Under ambient conditions, Eu3Tl2Ge2Se8 has an ML-estimated transverse speed of sound of 1.5 km/s. The accepted ML-estimated band gap of InAs0.58P0.42 is 0.52 electron-volts.